Machine-learning estimates, not calculations

{"formula": "hexagonal NbGe₂ (0001)/hexagonal Sr (0001) junction", "xc": "estimated r2SCAN+rVV10", "work of separation per unit area [J/m2]": 1.88}
{"formula": "P4/mbm Ta3B2(100) on Pbcn W2C(010)", "xc": "estimated r2SCAN+rVV10", "work of separation per unit area [J/m2]": 5.46}